| compound | space group | case | theory | remark | result |
|---|---|---|---|---|---|
| nickel monoboride/F-terminated diamond (001) | - | - | ML-r2SCAN with HSE06 band edges | this method failed a lab check | electron Schottky barrier 1.7 eV |
| TiB on 4H-SiC(000-1) | - | - | ML-r2SCAN with HSE06 band edges | this method failed a lab check | electron Schottky barrier 0.9 eV |
| P4/nmm indium bismuthide (001)/Amm2 barium titanate (010) interface | - | - | ML-r2SCAN+rVV10 with HSE06 band edges | this method failed a lab check | electron Schottky barrier 0.6 eV |
| Ba3Ca2 | R3c | (01-12) surface | ML-DFT (r2SCAN) | - | work function Φ 2.4 eV |
| Ba4Sr4Cd7PdO16 | R-3m | (10-11) surface | ML-DFT (r2SCAN) | - | VBM depth below vacuum 3.4 eV |
| YMgZnIn | F-43m | vacancy-mediated yttrium self-diffusion, path: the easiest | ML-r2SCAN on a learned potential's paths | - | migration energy ΔE_m 1.5 eV |
| MgFeAlF6 | P312 | - | ML-DFT (r2SCAN) | - | electron band mass 6 m_e |
| Fm-3m Al(100) on R-3m RbTbS2(0001) | - | - | ML-r2SCAN+rVV10 with HSE06 band edges | this method failed a lab check; 4f levels left out | electron Schottky barrier 2.9 eV |
| C2H5CdN3O5Se | P-1 | - | ML-r2SCAN+rVV10 | without LO-TO splitting | highest-frequency Γ mode without LO–TO splitting 3618 cm-1 |
| vanadium nitride (100)/1L bismuth oxyiodide contact | - | - | ML-r2SCAN+rVV10 | - | unrelaxed interfacial cleavage energy 0.4 J/m2 |
| CrW7(P2O7)8 | P-1 | (001) surface, from the bulk band edges | ML-r2SCAN+U | - | VBM depth below vacuum 6.6 eV |
| HfOs/diamond (001) | - | - | ML-r2SCAN with HSE06 band edges | this method failed a lab check | electron Schottky barrier 4.3 eV |
| K2CrCl3F | Immm | - | ML-r2SCAN+U | - | estimated bandgap 1.2 eV |
| R32 trinickel diselenide (10-11)/P63/mmc PtSn (10-10) interface | - | - | ML-r2SCAN+rVV10 | this method failed a lab check | work of separation per unit area 1.2 J/m2 |
| Sr27Se26Te | Fm-3m | - | ML-hybrid DFT (HSE06) | - | estimated bandgap 3.0 eV |
| solid solution of platinum in tungsten at a temperature of 550 K | - | - | ML-DFT (r2SCAN) | - | free energy of grain boundary segregation -1.8 eV |